compound, functional, remark, result
InAs/In0.625Al0.3125Ga0.0625As interface on In0.875Al0.125As(001), ML-HSE06+SOC, this method failed a lab check, electron barrier from InAs into In0.625Al0.3125Ga0.0625As 0.40 eV
InAs0.4375P0.5625/In0.25Ga0.75P0.375Sb0.625 interface on InP(001), ML-HSE06+SOC, this method failed a lab check, electron barrier from InAs0.4375P0.5625 into In0.25Ga0.75P0.375Sb0.625 0.49 eV
In0.3125Ga0.6875As0.125Sb0.875/In0.9375Ga0.0625As interface on InAs(001), ML-HSE06+SOC, this method failed a lab check, electron barrier from In0.3125Ga0.6875As0.125Sb0.875 into In0.9375Ga0.0625As -0.67 eV
Zn0.1875Cd0.8125Se/Hg0.5Mg0.5Se interface on In0.375Al0.625As(001), ML-HSE06+SOC, this method failed a lab check, electron barrier from Zn0.1875Cd0.8125Se into Hg0.5Mg0.5Se -0.17 eV
In0.125Ga0.875Sb/MgS0.4375Te0.5625 on Al0.3125Ga0.6875Sb(001), ML-HSE06+SOC, this method failed a lab check, electron barrier from In0.125Ga0.875Sb into MgS0.4375Te0.5625 0.72 eV
AlAs0.5625Sb0.4375/In0.0625Ga0.9375P0.25Sb0.75 interface on In0.25Ga0.75As(001), ML-HSE06+SOC, this method failed a lab check, electron barrier from AlAs0.5625Sb0.4375 into In0.0625Ga0.9375P0.25Sb0.75 0.09 eV
InAs0.375P0.625/In0.5Ga0.5As0.5P0.5 interface on InP(110), ML-HSE06+SOC, this method failed a lab check, electron barrier from InAs0.375P0.625 into In0.5Ga0.5As0.5P0.5 -0.02 eV
AlP0.25Sb0.75/In0.8125Al0.1875As0.9375P0.0625 interface on InP(001), ML-HSE06+SOC, this method failed a lab check, electron barrier from AlP0.25Sb0.75 into In0.8125Al0.1875As0.9375P0.0625 -0.72 eV
In0.6875Ga0.3125As/In0.1875Al0.8125As0.8125Sb0.1875 on AlAs(110), ML-HSE06+SOC, this method failed a lab check, electron barrier from In0.6875Ga0.3125As into In0.1875Al0.8125As0.8125Sb0.1875 0.48 eV
Al0.3125Ga0.6875Sb/In0.25Al0.4375Ga0.3125Sb interface on GaAs(001), ML-HSE06+SOC, this method failed a lab check, electron barrier from Al0.3125Ga0.6875Sb into In0.25Al0.4375Ga0.3125Sb -0.09 eV
In0.3125Ga0.6875As0.0625Sb0.9375/In0.125Ga0.875As0.625Sb0.375 interface on ZnTe(001), ML-HSE06+SOC, this method failed a lab check, electron barrier from In0.3125Ga0.6875As0.0625Sb0.9375 into In0.125Ga0.875As0.625Sb0.375 -0.37 eV
Si0.1875Ge0.8125/Si0.28125Ge0.71875 interface on Ge(110), ML-HSE06+SOC, this method failed a lab check, electron barrier from Si0.1875Ge0.8125 into Si0.28125Ge0.71875 -0.03 eV